Estimates for ideal, clean interfaces

D019 Ti3Al(20-21)/layered hexagonal MgMoN2(10-10) interface | ML-estimated r2SCAN+rVV10 (remark: this method failed a lab check: work of separation) | interface separation energy 2.7 J/m^2
orthorhombic Cu3Ge(001)/cubic TiRu(111) interface | ML-estimated r2SCAN+rVV10 | interface separation energy 3.9 J/m^2
tetragonal MoB(001)/hexagonal Zr5Si3(10-10) interface | ML-estimated r2SCAN+rVV10 | interface separation energy 4.2 J/m^2
body-centered cubic V(111)/trigonal SrMg2As2(0001) interface | ML-estimated r2SCAN+rVV10 (remark: this method failed a lab check: work of separation) | interface separation energy 2.5 J/m^2
cubic RhSi(100)/tetragonal MoSi2(001) interface | ML-estimated r2SCAN+rVV10 | interface separation energy 3.2 J/m^2
hexagonal Hf(0001)/hexagonal Zn(0001) interface | ML-estimated r2SCAN+rVV10 | interface separation energy 2.9 J/m^2
rhombohedral ZnTiO3(10-14)/cubic Cs2PtCl6(110) interface | ML-estimated r2SCAN+rVV10 | interface separation energy 0.3 J/m^2
palmierite-type Sr3V2O8(0001)/ε-GaSe(0001) interface | ML-estimated r2SCAN+rVV10 | interface separation energy 0.3 J/m^2
P63/mmc Zr(0001) on Pmmn Cu3Sn(100) | ML-estimated r2SCAN+rVV10 | interface separation energy 3.3 J/m^2
I4/mmm PbF4(001) on I4/mcm Ba3TiS5(001) | ML-estimated r2SCAN+rVV10 | interface separation energy 2.4 J/m^2
Co(0001) on a CaMoO4(001) substrate | ML-estimated r2SCAN+rVV10 (remark: this method failed a lab check: a work of adhesion's change between two substrates) | work of interfacial separation per unit area 1.1 J/m^2
monoclinic CuAl(11-2)/cubic RuAl(100) interface | ML-estimated r2SCAN+rVV10 | interface separation energy 5.2 J/m^2